At the ML-r²SCAN+rVV10 level, triclinic C15H16N4O (P-1) shows a formation energy of -0.06 eV per atom.

According to ML-r²SCAN+U+rVV10, FrCsCaCuBi2F12 (P-31c) has a formation energy of -2.83 eV per atom.